Formula & Symmetry & Case & Method & Result \\
\hline
Nd5Ni2Sb (neodymium nickel antimonide) & I4/mcm & - & ML-r2SCAN meta-GGA & plasma frequency 2.12 eV \\
lanthanum aluminium oxide (LaAlO3) & R-3c & O vacancy migration, ion charge: -2, path: the easiest & ML-r²SCAN on a learned potential's paths & barrier height for migration 0.52 eV \\